Machine-learning estimates, not calculations

At the ML-r2SCAN+rVV10 level, I4/mcm CoSn2(110) on Fm-3m NaCl(100) (remark: this method failed a lab check: work of separation) shows a work of separation of 0.24 J/m².
According to ML-r2SCAN+rVV10, Cmce Ga(100) on P63/mmc Zr(0001) has a work of separation of 3.25 J/m².
According to ML-r2SCAN+rVV10, HfN(100) covered by Hf3AlN(010) has a work of separation of 2.8 J/m².
According to ML-r2SCAN+rVV10, GaAs(110) covered by LiPb(01-12) (remark: this method failed a lab check: work of separation) has a work of separation of 0.65 J/m².
According to ML-r2SCAN+rVV10, tetragonal BaTiO3(100) covered by PtSi(100) (remark: this method failed a lab check: work of separation) has a work of separation of 2.01 J/m².
At the ML-r2SCAN+rVV10 level, MgTe(10-10) covered by ScBO3(10-14) shows a work of separation of 0.85 J/m².
At the ML-r2SCAN+rVV10 level, Be(0001) deposited on thortveitite-structured Y2Si2O7(110) (remark: this method failed a lab check: a work of adhesion's change between two substrates) shows a work of separation of 0.92 J/m².
According to ML-r2SCAN+rVV10, Hf2S(10-12) covered by Ti5Se4(110) has a work of separation of 2.29 J/m².
According to ML-r2SCAN+rVV10, HgPo(100) covered by NbC(100) has a work of separation of 1.29 J/m².
According to ML-r2SCAN+rVV10, Pnma Pt3Ge2(001) on Fm-3m Ir2P(100) has a work of separation of 3.46 J/m².
According to ML-r2SCAN+rVV10, Rh2S3(001) covered by Ta3B2(100) (remark: this method failed a lab check: work of separation) has a work of separation of 3.74 J/m².
According to ML-r2SCAN+rVV10, PbSe(100) covered by FeAl3Si2(100) (remark: this method failed a lab check: work of separation) has a work of separation of 0.8 J/m².
According to ML-r2SCAN+rVV10, PtTe(0001) covered by YSi(010) has a work of separation of 1.51 J/m².
At the ML-r2SCAN+rVV10 level, Xe(111) covered by cubic C(100) shows a work of separation of 0.53 J/m².
According to ML-r2SCAN+rVV10, GdTaO4(001) covered by ScB2(11-20) (remark: this method failed a lab check: work of separation) has a work of separation of 1.92 J/m².
According to ML-r2SCAN+rVV10, NbTe2(20-1) covered by Y2C(0001) has a work of separation of 2.6 J/m².
At the ML-r2SCAN+rVV10 level, tetragonal GeO2(101) covered by CoPt(101) (remark: this method failed a lab check: work of separation) shows a work of separation of 1.92 J/m².
At the ML-r2SCAN+rVV10 level, FeAl6(100) covered by Ir(110) shows a work of separation of 5.45 J/m².
According to ML-r2SCAN+rVV10, BiSe2(100) covered by YNi2(111) (remark: this method failed a lab check: work of separation) has a work of separation of 2.85 J/m².
According to ML-r2SCAN+rVV10, Fm-3m Ca(100) on Pm-3m Fe4N(111) has a work of separation of 2.46 J/m².
At the ML-r2SCAN+rVV10 level, CuGaSe2(110) covered by TaP(001) (remark: this method failed a lab check: work of separation) shows a work of separation of 2.89 J/m².
At the ML-r2SCAN+rVV10 level, MgCu2(100) covered by FeNi3(100) shows a work of separation of 3.73 J/m².
According to ML-r2SCAN+rVV10, Pd7Se2(100) covered by HfB12(111) has a work of separation of 3.55 J/m².
According to ML-r2SCAN+rVV10, Au(111) deposited on Mo-terminated cubic perovskite-structured SrMoO3(001) (remark: this method has passed no lab check, and failed one on pairs that react) has a work of separation of 1.59 J/m².
According to ML-r2SCAN+rVV10, Pm-3m ZrRh3(111) on Fm-3m Rh(111) has a work of separation of 5.25 J/m².
According to ML-r2SCAN+rVV10, MgPd(100) covered by In(101) has a work of separation of 2.83 J/m².
At the ML-r2SCAN+rVV10 level, P4/mmm FePt(100) on Ibam SiSe2(100) (remark: this method failed a lab check: work of separation) shows a work of separation of 1.57 J/m².
At the ML-r2SCAN+rVV10 level, Ag(111) covered by Ni3Sn4(100) shows a work of separation of 2.13 J/m².
At the ML-r2SCAN+rVV10 level, ZnSiAs2(100) covered by ScRh3(110) (remark: this method failed a lab check: work of separation) shows a work of separation of 2.87 J/m².
According to ML-r2SCAN+rVV10, Pnma NiSi(001) on R-3m AgScO2(11-20) (remark: this method failed a lab check: work of separation) has a work of separation of 1.94 J/m².
At the ML-r2SCAN+rVV10 level, R-3m KLaO2(10-14) on Fm-3m LaN(100) shows a work of separation of 1.44 J/m².
According to ML-r2SCAN+rVV10, P6/mmm ZrB2(11-20) on I41md NbP(001) has a work of separation of 4.13 J/m².